Estimates for ideal, clean interfaces

ML-r2SCAN+rVV10 gives the CaPtO3(011)/SrSe(100) interface a work of separation per unit area of 1.18 J m-2.
ML-r2SCAN+rVV10 gives the Fe3C(010)/BeSiN2(010) interface (remark: this method failed a lab check: work of separation) a work of separation per unit area of 3.53 J m-2.